Surrogate-model predictions

Formula; Space group; Case; Theory; Result
c-BN; -; complex formed by Ga replacing B and S replacing N; ML-estimated HSE; binding energy (positive if they attract) (Ga_B(-1) + S_N(+1) → Ga_B–S_N(0)) 0.99 eV
ZB GaAs; -; complex formed by In replacing Ga and a Fe interstitial; ML-predicted HSE; binding energy (positive if they attract) (In_Ga(0) + Fe_i(+1) → In_Ga–Fe_i(+1)) 0.02 eV
anatase TiO2; -; complex formed by Ca replacing Ti and Se replacing O; estimated HSE; binding energy (positive if they attract) (Ca_Ti(0) + Se_O(+6) → Ca_Ti–Se_O(+6)) 1.59 eV
rhombohedral perovskite LaAlO3; -; complex formed by Mn replacing Al and an O vacancy; estimated HSE; binding energy (positive if they attract) (Mn_Al(+2) + v_O(+2) → Mn_Al–v_O(+4)) -0.27 eV
zinc-blende GaP; F-43m; C on Ga's site next to S on P's site; surrogate HSE; binding energy (positive if they attract) (between neutral defects) 1.93 eV
baddeleyite-type HfO2; -; complex formed by Be replacing Hf and Nb replacing Hf; ML-estimated HSE; binding energy (positive if they attract) (Be_Hf(-2) + Nb_Hf(0) → Be_Hf–Nb_Hf(-2)) 0.22 eV
zinc-blende GaSb; F-43m, No. 216; complex formed by N replacing Sb and a C interstitial; ML-predicted HSE; binding energy (positive if they attract) (between neutral defects) 1.34 eV
2H-MoS2; P6_3/mmc, No. 194; complex formed by Ga replacing Mo and a Fe interstitial; surrogate HSE; binding energy (positive if they attract) (Ga_Mo(-1) + Fe_i(+2) → Ga_Mo–Fe_i(+1)) 1.42 eV
4H-SiC; P63mc; Pd on C's site next to Sc on Si's site; ML-estimated HSE; binding energy (positive if they attract) (Pd_C(+1) + Sc_Si(-1) → Pd_C–Sc_Si(0)) 1.21 eV
alpha-quartz SiO2; P3_221, No. 154; complex formed by C replacing O and Li replacing Si; estimated HSE; binding energy (positive if they attract) (between neutral defects) 6.4 eV
hexagonal La2O3; P-3m1, No. 164; complex formed by Se replacing O and Se replacing O; ML-HSE; binding energy (positive if they attract) (Se_O(+2) + Se_O(+4) → Se_O–Se_O(+6)) 0.3 eV
diamond cubic Si; -; complex formed by a substitutional Pd atom and a substitutional Pd atom; surrogate HSE; binding energy (positive if they attract) (Fermi level at the valence band's top) 0.79 eV
monoclinic ZrO2; P21/c; As on O's site next to interstitial F; surrogate HSE; binding energy (positive if they attract) (As_O(+5) + F_i(0) → As_O–F_i(+5)) 1.65 eV
cubic magnesium oxide (MgO); Fm-3m, No. 225; complex formed by Ba replacing Mg and an O vacancy; estimated HSE; binding energy (positive if they attract) (between neutral defects) 0.83 eV
theta-Al2O3; -; complex formed by Nb replacing Al and a K interstitial; surrogate HSE; binding energy (positive if they attract) (Nb_Al(0) + K_i(+1) → Nb_Al–K_i(+1)) 0.31 eV
2H-AlN; -; complex formed by Te replacing N and W replacing Al; surrogate HSE; binding energy (positive if they attract) (Te_N(+1) + W_Al(-1) → Te_N–W_Al(0)) 1.84 eV
CuAu-I ordered In0.5Ga0.5As; P-4m2, No. 115; complex formed by Mg replacing In and Ta replacing In, ordered arrangement of the alloy atoms; ML-HSE; binding energy (positive if they attract) (between neutral defects) 0.88 eV
HfZrO4; Pc; Li on Hf's site next to Si on Hf's site, an ordered alloy; surrogate HSE; binding energy (positive if they attract) (Fermi level at the host's own trapped hole's level) 0.82 eV
beta-Si3N4; -; complex formed by C replacing Si and Te replacing N; ML-estimated HSE; binding energy (positive if they attract) (between neutral defects) 3.67 eV
cubic BAs; -; complex formed by Hf replacing B and La replacing B; ML-predicted HSE; binding energy (positive if they attract) (Fermi level at the conduction band's bottom) 0.08 eV
cassiterite (SnO2); -; complex formed by Ga replacing Sn and Si replacing Sn; ML-estimated HSE; binding energy (positive if they attract) (Ga_Sn(0) + Si_Sn(0) → Ga_Sn–Si_Sn(0)) 0.59 eV
monoclinic Ga2O3; -; complex formed by B replacing Ga and Sn replacing Ga; estimated HSE; binding energy (positive if they attract) (Fermi level at the host's own trapped hole's level) -0.2 eV
α-quartz GeO2; P3_121, No. 152; complex formed by F replacing O and Li replacing Ge; ML-HSE; binding energy (positive if they attract) (F_O(+1) + Li_Ge(+1) → F_O–Li_Ge(+2)) 1.06 eV
wurtzite ZnO; P6_3mc, No. 186; complex formed by Ag replacing Zn and an O vacancy; ML-HSE; binding energy (positive if they attract) (between neutral defects) 1.59 eV
zircon-type HfSiO4; -; complex formed by La replacing Hf and a C interstitial; ML-predicted HSE; binding energy (positive if they attract) (La_Hf(-1) + C_i(+4) → La_Hf–C_i(+3)) 1.97 eV
zinc-blende Si0.5Ge0.5; F-43m, No. 216; complex formed by Sb replacing Si and Se replacing Ge, ordered arrangement of the alloy atoms; ML-HSE; binding energy (positive if they attract) (Fermi level at the valence band's top) -0.8 eV
cubic Sc2O3; -; complex formed by Re replacing Sc and Zn replacing Sc; ML-HSE; binding energy (positive if they attract) (Re_Sc(0) + Zn_Sc(-1) → Re_Sc–Zn_Sc(-1)) 0.31 eV
cubic diamond (C); -; complex formed by a substitutional La atom and a substitutional P atom; ML-estimated HSE; binding energy (positive if they attract) (La_C(0) + P_C(+1) → La_C–P_C(+1)) 0 eV
2H-WS2; -; complex formed by As replacing S and C replacing S; ML-estimated HSE; binding energy (positive if they attract) (Fermi level at the conduction band's bottom) -0.27 eV
bixbyite In2O3; -; complex formed by Zr replacing In and a C interstitial; ML-predicted HSE; binding energy (positive if they attract) (Zr_In(+1) + C_i(0) → Zr_In–C_i(+1)) 0.33 eV
cubic copper oxide (Cu2O); Pn-3m, No. 224; complex formed by Cd replacing Cu and Hf replacing Cu; ML-estimated HSE; binding energy (positive if they attract) (Cd_Cu(0) + Hf_Cu(0) → Cd_Cu–Hf_Cu(0)) 0.72 eV
zinc-blende InP; F-43m, No. 216; complex formed by S replacing P and Zr replacing In; surrogate HSE; binding energy (positive if they attract) (S_P(+1) + Zr_In(+1) → S_P–Zr_In(+2)) -0.43 eV